| Formula | Symmetry | Theory | Result |
|---|---|---|---|
| CsSr3LiZr3Se10 | I222, No. 23 | ML-r2SCAN | total infrared intensity 6625 km/mol |
| Li2BeSiSe4 | I-4, No. 82 | ML-r2SCAN | predicted gap slope with log volume 1.86 eV |